These notes report only estimates from a machine-learned model of what the named methods would give, not calculations or measurements. Some random noise has been added.

For the P-on-Si substitution at the interface of Si (110) with an overlayer of Sc$_2$Pt (remark: an idealized interface), the minimum segregation energy (interface minus semiconductor interior, at the most favourable site) expected from ML-DFT (r2SCAN) is -0.72 eV.
Turning to the NbGe$_2$/Si (110) heterointerface hosting a single N interstitial (remark: an idealized interface), the ML-DFT (r2SCAN) minimum segregation energy (interface minus semiconductor interior, at the most favourable site) amounts to about -1.3 eV.
The entry for Ru at an interstitial site at the interface that SiGe (110) forms with Ga (α-gallium) (remark: an idealized interface) records the ML-DFT (r2SCAN) interface segregation energy as -2.79 eV.
Property: segregation energy (final minus initial energy as the dopant leaves the semiconductor interior for the best interface site); system: C at a site normally held by Si at the Cr$_3$Ga/Si (110) interface (remark: an idealized interface); ML-DFT (r2SCAN) value: about -0.64 eV.
In ML-DFT (r2SCAN), the best-site segregation energy associated with an interface between Bi (arsenic type) and Ge (111) containing one H atom in an interstitial position (remark: an idealized interface) is -0.66 eV.
Within the ML-DFT (r2SCAN) approximation, the solute segregation energy (energy with the dopant at its preferred interface site less that with it in the semiconductor) for the Pt$_2$Sn$_3$/Si (001) interface with an interstitial H atom (remark: an idealized interface) takes the value -1.02 eV.
The predicted dopant segregation energy for Te on a host lattice site at an interface site in the CuTe (relaxed from COD 1526237)/Si (001) stack (remark: an idealized interface), using ML-DFT (r2SCAN), is -0.4 eV.
The energy of segregation (dopant at the optimal interface site minus dopant in the semiconductor) that ML-DFT (r2SCAN) assigns to the Bi_Si substitutional defect at the plane of contact between Pt$_7$Cu and Si (110) (remark: an idealized interface) is -0.9 eV.
System: the C-on-Si substitution at the junction of In$_{0.9}$P$_{0.1}$O$_{1.6}$ and Si (001) (remark: an idealized interface; a learned potential made the glass); functional: ML-DFT (r2SCAN); bulk-to-interface segregation energy: about -1.16 eV.
For reference, the ML-DFT (r2SCAN) segregation energy for Sn at a site normally held by Si at the interface of Ta (bcc) on Si (110) (remark: an idealized interface) is about -0.3 eV.
If you need the interface segregation energy (lowest-energy interface site minus semiconductor bulk site) for TaRh$_3$ on Si (110) with the H interstitial at the interface (remark: an idealized interface), ML-DFT (r2SCAN) gives about -1.3 eV.
